Estimates, from a fitted model

For each compound: ML-estimated Debye temperature [kelvins]; ML-estimated atomic volume [Å³]
CuSn2: 231 21.2
rhombohedral Co2Ga3S3 (R3): 363 16.65
ZnSiSb2: 280 27.0
Hf5Si3Sn2: 324 18.88
SrPtSb2: 219 26.1
YTl2Pd: 183 22.1
CuH4C5N3: 284 11.02
NiH5SeClO5: 346 10.84
SrSb2: 203 31.4
ZrIrP: 377 15.27
Y2CaIn2: 226 29.0
LaGa2Gd3: 206 27.6
LiPPd2: 249 13.78
GdSbAu: 215 24.2
EuNb3TcP4: 365 17.35
CGdRe2Si: 319 15.53
monoclinic Sr3Co2RuO9 (Cm): 393 12.17
Nd2Ir2.9In0.1: 193 20.3
La3P4Pd4: 280 19.24
hexagonal CdSn0.97Sb0.03Yb (P-62m): 193 25.8
Tl2Sr2S5 (C2/c): 198 26.7
P0.8B0.2Rh2: 336 13.07
Ta5As4Pd4: 254 15.89
cubic YbAuS4 (F-43m): 210 21.5